Estimated by a model fitted to DFT

Task: estimate the ML-estimated r2SCAN+rVV10 result for SmSI(0001) (R$\bar{3}$m) covered by ThIr$_{5}$(0001) (P6/mmm) (remark: this method failed a lab check: work of separation).
Answer: work of separation 1 J/m²